Estimated by a model fitted to DFT

CaAgP (10-10) with a CaCrO4 (100) overlayer / ML-estimated r2SCAN+rVV10 / work of separation 1.02 J m-2
4H SiC (0001)B with a Cu2O (111) overlayer / ML-estimated r2SCAN+rVV10 / work of separation 3.4 J m-2
β-Co (111) with a ZrRh3 (110) overlayer / ML-estimated r2SCAN+rVV10 / work of separation 3.87 J m-2
ZnAl2S4 (100) with a GeAsSe (001) overlayer / ML-estimated r2SCAN+rVV10 / work of separation 0.22 J m-2
Ta2C (0001) with a PaN (100) overlayer / ML-estimated r2SCAN+rVV10 / work of separation 2.82 J m-2
LaPt2 (100) with a MgPd (110) overlayer / ML-estimated r2SCAN+rVV10 / work of separation 2.41 J m-2
Fm-3m Ir(110) on Pnma Ca2GeO4(010) / ML-estimated r2SCAN+rVV10 (remark: this method failed a lab check: work of separation) / work of separation 1.37 J m-2
Na3Sb (0001) with a Tl (10-10) overlayer / ML-estimated r2SCAN+rVV10 (remark: this method failed a lab check: work of separation) / work of separation 0.52 J m-2
CuCl (111)A with a CaF2 (111) overlayer / ML-estimated r2SCAN+rVV10 / work of separation 0.29 J m-2
P4/mmm MnAl(001) on R-3m TlBiS2(10-14) / ML-estimated r2SCAN+rVV10 (remark: this method failed a lab check: work of separation) / work of separation 2.06 J m-2
trigonal Pr2O3 (0001) with an AlAs (111)A overlayer / ML-estimated r2SCAN+rVV10 / work of separation 1.77 J m-2
ThNi2 (10-11) with a TiN (100) overlayer / ML-estimated r2SCAN+rVV10 / work of separation 1.93 J m-2